Surrogate-model predictions

formula & method & remark & result \\
\hline
R-3m Pt3Te4(0001) on Fm-3m ZrO2(111) & ML-predicted r2SCAN+rVV10 & this method failed a lab check: work of separation & work per unit area to separate the interface into two free surfaces 0.35 J m⁻² \\
cubic LaRh$_{2}$(100)/monoclinic Pd$_{7}$Se$_{2}$(001) & ML-predicted r2SCAN+rVV10 & - & work per unit area to separate the interface into two free surfaces 3.63 J m⁻² \\
hexagonal Ru(0001)/trigonal SrMg$_{2}$Sb$_{2}$(0001) & ML-predicted r2SCAN+rVV10 & this method failed a lab check: work of separation & work per unit area to separate the interface into two free surfaces 2.15 J m⁻² \\
Pt$_{3}$Sn(111) in contact with rock salt-structured ScN(001) & ML-predicted r2SCAN+rVV10 & this method failed its lab check & reversible work per unit area to separate the interface into two free surfaces 1.55 J m⁻² \\
P21/c Pt5Se4(001) on F-43m BP(100) & ML-predicted r2SCAN+rVV10 & this method failed a lab check: work of separation & work per unit area to separate the interface into two free surfaces 2.1 J m⁻² \\
bcc K(111)/rhombohedral YOF(0001) & ML-predicted r2SCAN+rVV10 & this method failed a lab check: work of separation & work per unit area to separate the interface into two free surfaces 0.35 J m⁻² \\
monoclinic ZnWO$_{4}$(111)/cubic CdTe(100) & ML-predicted r2SCAN+rVV10 & - & work per unit area to separate the interface into two free surfaces 0.31 J m⁻² \\
orthorhombic SrSn(001)/rock-salt PaN(111) & ML-predicted r2SCAN+rVV10 & - & work per unit area to separate the interface into two free surfaces 1.86 J m⁻² \\
I41/amd ThSiO4(100) on I41/amd GdVO4(100) & ML-predicted r2SCAN+rVV10 & - & work per unit area to separate the interface into two free surfaces 1.78 J m⁻² \\
Pm-3m BaNbO3(110) on Pm-3m ScPt3(100) & ML-predicted r2SCAN+rVV10 & - & work per unit area to separate the interface into two free surfaces 2 J m⁻² \\
trigonal MgI$_{2}$(0001)/SiO$_{2}$(001) (P4$_{1}$2$_{1}$2) & ML-predicted r2SCAN+rVV10 & - & work per unit area to separate the interface into two free surfaces 0.29 J m⁻² \\
Fd-3m LaNi2(111) on I4/mmm NbGa3(001) & ML-predicted r2SCAN+rVV10 & - & work per unit area to separate the interface into two free surfaces 2.38 J m⁻² \\
Fm-3m Al(111) on Pm-3m FeRh(100) & ML-predicted r2SCAN+rVV10 & - & work per unit area to separate the interface into two free surfaces 3.82 J m⁻² \\
Pm-3m ScAl3(110) on Pm-3m MgPd(100) & ML-predicted r2SCAN+rVV10 & - & work per unit area to separate the interface into two free surfaces 3.55 J m⁻² \\
tetragonal MoO$_{2}$(101)/hexagonal Tc(0001) & ML-predicted r2SCAN+rVV10 & - & work per unit area to separate the interface into two free surfaces 3.03 J m⁻² \\
fcc Ag(111)/γ′-Cu$_{3}$Al(021) & ML-predicted r2SCAN+rVV10 & - & work per unit area to separate the interface into two free surfaces 2.46 J m⁻² \\
hexagonal Pt$_{2}$Si$_{3}$(0001)/zircon-type ZrSiO$_{4}$(100) & ML-predicted r2SCAN+rVV10 & this method failed a lab check: work of separation & work per unit area to separate the interface into two free surfaces 1.18 J m⁻² \\
Zr(0001) in contact with Si-terminated A15-structured V$_{3}$Si(111) & ML-predicted r2SCAN+rVV10 & this method has passed no lab check, and failed one on pairs that react & reversible work per unit area to separate the interface into two free surfaces 4 J m⁻² \\
orthorhombic W$_{2}$C(010)/cubic RhSi(110) & ML-predicted r2SCAN+rVV10 & - & work per unit area to separate the interface into two free surfaces 3.87 J m⁻² \\
tetragonal CuAl$_{2}$(110)/orthorhombic TlAgTe(001) & ML-predicted r2SCAN+rVV10 & this method failed a lab check: work of separation & work per unit area to separate the interface into two free surfaces 1.24 J m⁻² \\
orthorhombic SrSi$_{6}$N$_{8}$(100)/orthorhombic Si$_{2}$N$_{2}$O(010) & ML-predicted r2SCAN+rVV10 & - & work per unit area to separate the interface into two free surfaces 5.1 J m⁻² \\
tetragonal NbAs(103)/hcp Os(10$\bar{1}$1) & ML-predicted r2SCAN+rVV10 & - & work per unit area to separate the interface into two free surfaces 3.87 J m⁻² \\
Fm-3m NaI(110) on Cc Cu2SiSe3(010) & ML-predicted r2SCAN+rVV10 & - & work per unit area to separate the interface into two free surfaces 0.26 J m⁻² \\
R-3m NaN3(01-12) on Fm-3m RbF(100) & ML-predicted r2SCAN+rVV10 & - & work per unit area to separate the interface into two free surfaces 0.24 J m⁻² \\
P-3m1 Sb2Te(0001) on Im-3m K(110) & ML-predicted r2SCAN+rVV10 & - & work per unit area to separate the interface into two free surfaces 0.79 J m⁻² \\
β-W(100)/trigonal Ti$_{2}$O(10$\bar{1}$0) & ML-predicted r2SCAN+rVV10 & - & work per unit area to separate the interface into two free surfaces 5.76 J m⁻² \\
CaCu5-type YCo$_{5}$(11$\bar{2}$1)/A15 Cr$_{3}$Si(100) & ML-predicted r2SCAN+rVV10 & - & work per unit area to separate the interface into two free surfaces 4.45 J m⁻² \\
monoclinic Ir$_{4}$Si$_{5}$(001)/double perovskite Ca$_{3}$WO$_{6}$(001) & ML-predicted r2SCAN+rVV10 & this method failed a lab check: work of separation & work per unit area to separate the interface into two free surfaces 1.98 J m⁻² \\
cubic ZrIr$_{3}$(111)/cubic CdTe(111)A & ML-predicted r2SCAN+rVV10 & this method failed a lab check: work of separation & work per unit area to separate the interface into two free surfaces 1.66 J m⁻² \\
tetragonal SnO$_{2}$(110)/orthorhombic Sn$_{2}$S$_{3}$(001) & ML-predicted r2SCAN+rVV10 & - & work per unit area to separate the interface into two free surfaces 0.51 J m⁻² \\
tetragonal Mn$_{2}$Au(001)/tetragonal MgF$_{2}$(101) & ML-predicted r2SCAN+rVV10 & this method failed a lab check: work of separation & work per unit area to separate the interface into two free surfaces 0.61 J m⁻² \\
tetragonal NbP(001)/scheelite-type CaZnF$_{4}$(001) & ML-predicted r2SCAN+rVV10 & this method failed a lab check: work of separation & work per unit area to separate the interface into two free surfaces 1.75 J m⁻² \\